Approximate values: calculated results with some random noise added.

Result for an oxygen interstitial paired with a native carbon interstitial in 4H-SiC, approximate HSE06 level, binding energy (positive if they attract) (Fermi level at mid-gap): 2.89 eV.
Method: approximate HSE06; property: binding energy (positive if they attract) (Fermi level at the valence band's top); structure: an oxygen interstitial paired with a substitutional aluminum impurity at the silicon site in 4H-SiC (P63mc); value: 1.6 eV.
Our approximate r2SCAN estimate of the binding energy (positive if they attract) (F_O(+1) + La_Al(+1) → F_O–La_Al(+2)) for a substitutional lanthanum impurity at the aluminum site paired with a substitutional fluorine impurity at the oxygen site in α-Al2O3 (R-3c) is about 0.15 eV.
With approximate HSE06, the binding energy (positive if they attract) (C_O(+6) + Zr_Hf(0) → C_O–Zr_Hf(+6)) for a substitutional zirconium impurity at the hafnium site paired with a substitutional carbon impurity at the oxygen site in monoclinic HfO2 (remark: C_O–Zr_Hf(+6) has rearranged away from the named sites; C_O–Zr_Hf(+6) may not be converged; the host may rearrange around C_O(+6); C_O(+6) may not be converged) is about 0.11 eV.
